Compound & Symmetry & Case & Functional & Remark & Result \\
\hline
CaCd8Hg7Te8S8 & P21/c & S vacancy, in the growth that favours it most & ML-r²SCAN+rVV10 with HSE06 band edges & further charges may be stable & formation energy ΔEf with the Fermi level at the center of the bandgap 1.1 eV \\
Sr3Ba3Sb2N2 & P6_3/mmc & Ra on the Sr site, at the defect's most favorable μ limit & ML-r²SCAN+rVV10 with HSE06 band edges & further charges may be stable & formation energy ΔEf with the Fermi level at the center of the bandgap 0.3 eV \\
Ga2Zn3MgAg2S8 & P1 & Ag vacancy defect, at the defect's most favorable μ limit & ML-r²SCAN with HSE06 band edges & further charges may be stable & formation energy ΔEf with the Fermi level at the center of the bandgap 0.2 eV \\
CuHg2AlSe4 & I-4 & La on Hg's site, in the growth that favours it most & ML-r²SCAN+rVV10 with HSE06 band edges & further charges may be stable & formation energy ΔEf with the Fermi level at the center of the bandgap 1.2 eV \\
BiOF & Pnma & C on the Bi site, at the defect's most favorable μ limit & ML-r²SCAN+rVV10 with HSE06 band edges & further charges may be stable & formation energy ΔEf with the Fermi level at the center of the bandgap 3.0 eV \\
Pd2Y2O5 & P4_2/m & Y-on-Pd antisite defect, at the defect's most favorable μ limit & ML-r²SCAN with HSE06 band edges & further charges may be stable & formation energy ΔEf with the Fermi level at the center of the bandgap 2.1 eV \\
MgSr2TeO6 & C2/m & H on the O site, at the defect's most favorable μ limit & ML-r²SCAN with HSE06 band edges & further charges may be stable & formation energy ΔEf with the Fermi level at the center of the bandgap 1.4 eV \\
Hf2ON2 & P1 & interstitial H & an ML model of the study of a defect (r²SCAN, against HSE06's band edges) & further charges may be stable & E_f(defect) at EF = (EV + EC)/2 for the most favorable chemical potentials 0.7 eV \\
LaSi2P6 & Cmc2_1 & O on the P site, at the defect's most favorable μ limit & ML-r²SCAN with HSE06 band edges & further charges may be stable & formation energy ΔEf with the Fermi level at the center of the bandgap 2.1 eV \\
BaZnO2 & P3121 & interstitial P & an ML model of the study of a defect (r²SCAN, against HSE06's band edges) & further charges may be stable & E_f(defect) at EF = (EV + EC)/2 for the most favorable chemical potentials 4.0 eV \\
TmCsS2 & R-3m & F on the S site, at the defect's most favorable μ limit & ML-r²SCAN+rVV10 with HSE06 band edges & further charges may be stable & formation energy ΔEf with the Fermi level at the center of the bandgap -0.3 eV \\
Mg2La2Te5 & Pnma & Te self-interstitial, at the defect's most favorable μ limit & ML-r²SCAN with HSE06 band edges & further charges may be stable & formation energy ΔEf with the Fermi level at the center of the bandgap 1.6 eV \\